# Estimates from a network trained on simulations for possibly hypothetical materials

We ran ML-r²SCAN on Ca2Ga4B2Ir3Ru (P3m1) and found that its Young's modulus is 164 GPa.
When Pt$_{12}$Sn$_{3}$Cu$_{4}$Mg$_{6}$Hf$_{9}$Y$_{8}$ (P$\bar{4}$m2) is calculated with ML-r²SCAN, the interband ε2 (0.5 eV) is 57.
We ran ML-r²SCAN on LiMg2InTe4 (P21212) and found that its density is 4.14 g/cm³.
When MnMoO$_{4}$ (manganese(II) molybdate) (I4$_{1}$md) is calculated with ML-HSE06, the lead of parallel spins over the best other order is 14 meV per magnetic atom.
We ran ML-r²SCAN on Pt$_{2}$Ir$_{5}$W (I4/mmm) and found that its permittivity at 633 nm (ε1) is -14.6.
When RuNaRb$_{2}$F$_{6}$ (C2/m) is calculated with ML-r2SCAN+U, the distance to the next valence band of its spin is 0.006 eV.
We ran ML-r2SCAN+rVV10 shifted to the HSE06 gap on Cs2SrCaCl6 (Fm-3m) and found that its Abbe number is 47.0.
We ran ML-r2SCAN + spin-orbit coupling on PbSe2 (C2/m) and found that its valence spin splitting is 0.00 meV.
When AlCuFe$_{2}$ (P4/mmm) is calculated with ML-r²SCAN, the unscreened plasma energy of free electrons is 5.86 eV.
When V$_{3}$Cd$_{4}$KO$_{12}$ (Cc) is calculated with ML-r²SCAN, the size of hydrostatic d is 5.09 pC/N.
When SnMgCdS$_{4}$ (Fdd2) is calculated with ML-r2SCAN+rVV10, the formation energy with spin-orbit coupling is -0.90 eV/atom.
When CaSe (calcium monoselenide) (R3m) is calculated with ML-r2SCAN+rVV10 shifted to the HSE06 gap, the refractive index at 589 nm (across c) is 2.31.
We ran ML-r²SCAN on PtPdSr$_{2}$ (P2$_{1}$/m) and found that its width of hyperbolic range is 0.000 eV.
When CaAl$_{2}$S$_{4}$ (calcium thioaluminate) (C2/m) is calculated with ML-r2SCAN+rVV10, the vibrational free energy (1000 K) is -293 meV/atom.
We ran ML-r2SCAN+U and HSE06 on CrLi$_{3}$Cs$_{2}$O$_{4}$ (P2$_{1}$/c) and found that its refractive index is 1.80.
We ran ML-r²SCAN on PdRhCoZn (Pmmm) and found that its resistivity times mean free path is 12.0 ×10⁻¹⁶ Ω m².